# Learned estimates of DFT results for possibly hypothetical materials

[ML-r2SCAN] hafnium zirconium carbide (Hf3Zr2C6) in C2/m, No. 12, (10-1) face: vacuum work function = 4.0 eV
[ML-r2SCAN] Ca-Ga-Al compound CaGa2Al2 in I4/mmm, No. 139, (112) face: vacuum work function = 4.0 eV
[ML-r2SCAN] yttrium vanadium nitride (YVN2) in Pnma, No. 62, (100) face: vacuum work function = 3.5 eV
[ML-r2SCAN] La-Cu-Zn compound La2Cu4Zn5 in Fmmm, No. 69, (010) face: vacuum work function = 3.2 eV